a-Al2O3-MgO-P2O5 (molar ratio 52.5:33.3:14.2) by ML-r²SCAN+rVV10 (remark: a learned potential made the glass) -> mean coordination of the cations 4.48
a-WO3-BaO (molar ratio 88:12) by ML-r²SCAN+rVV10 (remark: a learned potential made the glass) -> mean coordination of the cations 5.47
a-Al0.63La0.37O0.64N0.57 by ML-r²SCAN+rVV10 (remark: a learned potential made the glass) -> mean coordination of the cations 4.91
a-In2O3-Bi2O3-ZrO2 (molar ratio 48.2:27.2:24.6) by ML-r²SCAN+rVV10 (remark: a learned potential made the glass) -> mean coordination of the cations 5.38